Estimates, from a fitted model

Columns: ML-estimated thermal conductivity [W/(m K)]; ML-estimated average volume per atom [Å³ per atom]; ML-estimated hardness [GPa]; ML-estimated shear modulus [GPa]; ML-estimated Debye temperature Θ_D [kelvins]
Al2MnNd2O7, 2.75 11.75 9 80 507
LiAsWO6 [P21/c, No. 14], 3.76 11.45 5.4 51 419
Mg2Si0.3Ge0.7O4, 5.2 10.39 10 80 670
Zr12H2O25, 3.14 11.41 12 90 566
SnNiNb, 6.7 17.20 5.5 64 322
CoOCl [Pmmn, No. 59], 6.7 15.67 4.3 23 281
CdAgS2, 1.40 22.3 0.9 15 197
Cs2LiMnF7, 1.04 16.67 2.0 12 221
InEu3Sb3, 1.06 32.8 2.4 23 184
Ca0.85Nd0.15Rh2Si2, 28.3 16.65 8 79 410
CsCuS2, 1.07 28.9 1.1 9 165
BiMgSeCl2, 0.87 25.2 1.1 17 204
PbC, 33.5 18.47 5.1 52 251
Mo1.1W0.9Se4, 24.6 20.2 3.9 36 245
BaHfSe4Ag2, 0.471 26.9 1.5 14 151
BiAg4SbTe2Se3, 0.226 26.1 1.0 13 145
SnNi2S4, 2.98 17.48 3.7 35 323
Lu4Si3O12, 6.0 12.51 10 70 454
filled skutterudite Fe4SrP12, 8.9 14.19 11 110 652
NiSb3, 21.3 23.1 4.2 40 239
SnCo4I3F9, 1.22 18.89 2.4 15 212
CeOSbTe2, 0.73 26.3 2.0 21 179
GaNiS, 10.9 15.18 4.5 48 362
Al2BaGeO6, 2.88 13.06 10 58 495
C11H10SI, 2.44 11.90 1.5 4.0 213
Tb0.4Sm1.6Zr2O7, 1.61 13.53 12 90 508
V2SiO7 [P63], 4.14 13.66 7.1 38 483
Ag0.53Fe0.54Cr2.05S3.94Se0.06, 2.05 18.02 3.7 35 336
YCoSb, 2.45 20.2 5.9 52 306
BrF8Ru, 1.24 15.36 1.6 8.0 184
Ru3I10, 1.13 34.1 1.4 9 125
CoZr2As, 12.6 17.58 8 75 368